Properties predicted by machine learning for materials that may not exist.

| compound | space group | case | functional | remark | result |
|---|---|---|---|---|---|
| Cs3Sn2Sb3As | C2, #5 | - | ML-r2SCAN | - | electron effective mass 0.84 m_e |
| Si1−xGex (x = 0.90625)/Si1−xSnx (x = 0.0625) heterostructure grown on InP(001) | - | - | ML-HSE06 + spin-orbit coupling | this method failed a lab check | CBO (Si0.9375Sn0.0625 − Si0.09375Ge0.90625) -0.34 eV |
| AgGeI3 | P2_1/m, #11 | (10-1) surface | ML-r²SCAN+D4 | - | ionization energy 5.89 eV |
| WPt12 | Im-3, #204 | - | ML-r2SCAN | - | predicted bandgap energy 0.00 eV |
| Si | Fm-3m, #225 | neutral point defect Vac_{Si}, in the silicon-rich limit | ML-r2SCAN | - | E_f 3.18 eV |
| In0.625Al0.1875Ga0.1875As/In0.3125Al0.625Ga0.0625As0.375Sb0.625 heterostructure grown on In0.75Al0.25As(001) | - | - | ML-HSE06 + spin-orbit coupling | this method failed a lab check | VBO (In0.625Al0.1875Ga0.1875As − In0.3125Al0.625Ga0.0625As0.375Sb0.625) -0.37 eV |
| glassy Hf12.8Ta8.6Zr6.1Si4.5O68.1 | - | - | ML-r2SCAN | a learned potential made the glass | static k value 16.5 |
| Fe5Co2Ni | P-6m2, #187 | (0001) surface | ML-r2SCAN | - | E_vac − EF 4.78 eV |
| glassy Al31.2Ca7.1Bi6.2O39.9N15.5 | - | - | ML-r²SCAN+rVV10 | a learned potential made the glass | ρ 4.04 g cm⁻³ |
| Ta6Ti3Nb4Sn6Rh5 | P1 | - | ML-r2SCAN | - | plasma frequency ωp 2.15 eV |
| film of MgCl2(0001) (P-3m1) on LaRh(010) (Cmcm) | - | - | ML-r²SCAN+rVV10 | this method failed a lab check | work of separation (WoS) 0.32 J/m^2 |
| MgGeAs2(001) (I-42d) on GaS2(0001) (P6_3/mmc), fit 2 | - | - | ML-r²SCAN+rVV10 with HSE06 band edges | - | VBO (MgGeAs2 − GaS2) 0.38 eV |
| Na2PdSe2 | Cmc2_1, #36 | (310) surface | ML-RPBE | - | energy of hydrogen adsorption with the revised Perdew–Burke–Ernzerhof (RPBE) functional 0.31 eV |
| film of GaN(11-20) (P6_3mc) on HgI2(001) (P4_2/nmc) | - | - | ML-r²SCAN+rVV10 | this method failed a lab check | work of separation (WoS) 0.33 J/m^2 |
| InCrSe3 | Pnma, #62 | - | ML-r2SCAN | - | mh* 1.65 m_e |
| AgRu2(P2O7)2 | P-1 | - | ML-r2SCAN | - | shear modulus μ 40.4 GPa |
| hydrogen in copper at 700 K | - | - | ML-r2SCAN | - | Gibbs free energy of grain boundary segregation -0.20 eV |
| Sr3Y2O5S | P4/mmm, #123 | (111) surface, from the bulk band edges | ML-HSE06 | - | ionization energy 4.09 eV |
| β-Al1.25B0.5Ga0.25O3/β-(AlxGa1−x)2O3 (x = 0.75) heterostructure grown on β-Ga2O3(010) | - | - | an ML model of a dielectric-dependent hybrid + spin-orbit coupling | this method failed a lab check | CBO (β-Al1.5Ga0.5O3 − β-Al1.25B0.5Ga0.25O3) -0.07 eV |
| AgAuGa2O4 | P-6m2, #187 | - | ML-r2SCAN | - | ε∞ (r2SCAN) 6.82 |
| amorphous SiO2/HfO2 gate stack with 75% Ga–25% B oxide dipole layer | - | - | ML-r2SCAN | a learned potential made the glass; this method failed a lab check; the HfO2 is largely crystalline | threshold-voltage change (ΔVTH) 0.097 V |
| K2RbSr3V3O12 | P-1 | - | ML-r²SCAN+U | - | electron effective mass 13.7 m_e |
| RbSc6N8 | Pmc2_1, #26 | - | ML-r2SCAN | - | shear modulus μ 52 GPa |
| Ba2Sr4Zn3Sb6 | P6_3/mmc, #194 | - | ML-r²SCAN+rVV10 | - | predicted bandgap energy 0.29 eV |
| Ca2PtCuAl4 | Amm2, #38 | - | ML-r2SCAN | - | formation energy from the elements -0.63 eV per atom |
| Ag3Lu5O8(OH)2 | P21/c | - | ML-r2SCAN | - | isotopically pure average lattice thermal conductivity at room temperature (r2SCAN, BTE) 3.02 W/m·K |
| amorphous Zr47La28Si25 oxide | - | - | ML-r²SCAN+rVV10 | a learned potential made the glass | elastic modulus (E) 100 GPa |
| Zn0.3125Cd0.125Mg0.5625S0.4375Se0.5625/In0.1875Al0.0625Ga0.75As heterostructure grown on InP(001) | - | - | ML-HSE06 + spin-orbit coupling | this method failed a lab check | CBO (In0.1875Al0.0625Ga0.75As − Zn0.3125Cd0.125Mg0.5625S0.4375Se0.5625) -0.58 eV |
| Rb2Bi2(SeO3)3F2 | Cm, #8 | point defect H_{i}, under the most favorable growth conditions for the defect | ML-r²SCAN with HSE06 band edges | further charges may be stable | formation energy ΔEf with the Fermi level at the center of the bandgap 0.87 eV |
| Mg4In5 | Cmmm, #65 | (110) surface | ML-r²SCAN+rVV10 | - | E_surf 0.68 J/m^2 |
| YPt3(110) (Pm-3m)/Y2SiO5(20-1) (C2/c) contact | - | - | ML-r²SCAN+rVV10 with HSE06 band edges | this method failed a lab check | electron injection barrier 2.71 eV |
| Pt2SnSe6 | C2/m | - | ML-r²SCAN+rVV10 | without LO-TO splitting | top zone-centre optical mode 238 cm-1 |